ZnGaF5 (P-1) / ML-r2SCAN / predicted band gap with spin-orbit coupling 4.9 eV
tetragonal Hf<sub>2</sub>TiMg (P4/mmm) / ML-r2SCAN / predicted band gap with spin-orbit coupling 0.0 eV
K4InGaTe4Se (Ama2) / ML-r2SCAN+rVV10 / predicted band gap with spin-orbit coupling 1.9 eV
monoclinic Ba<sub>3</sub>Ag<sub>2</sub>Bi<sub>4</sub> (C2/m) / ML-r2SCAN+rVV10 / predicted band gap with spin-orbit coupling 0.0 eV
monoclinic Ca<sub>9</sub>LaPtSe<sub>6</sub>S<sub>4</sub> (Cc) / ML-HSE06 / predicted band gap with spin-orbit coupling 1.1 eV
La2HfNi6Pt3 (Cmcm) / ML-r2SCAN / predicted band gap with spin-orbit coupling 0.0 eV
CsSnUSe3 (Cmcm) / ML-r2SCAN+rVV10 / predicted band gap with spin-orbit coupling 0.1 eV
monoclinic TlRb<sub>5</sub>I<sub>6</sub> (C2/m) / ML-r2SCAN+rVV10 / predicted band gap with spin-orbit coupling 3.8 eV
monoclinic La<sub>2</sub>CoSnO<sub>6</sub> (P2<sub>1</sub>/c) / ML-HSE06 / predicted band gap with spin-orbit coupling 4.3 eV
monoclinic Na<sub>2</sub>LaAcS<sub>4</sub> (P2/m) / ML-HSE06 / predicted band gap with spin-orbit coupling 3.3 eV
orthorhombic terbium tritelluride (Cmcm) / ML-r2SCAN+rVV10 (remark: 4f levels left out) / predicted band gap with spin-orbit coupling 0.0 eV
monoclinic Rb<sub>2</sub>SnSe<sub>2</sub>S (C2/m) / ML-HSE06 / predicted band gap with spin-orbit coupling 2.8 eV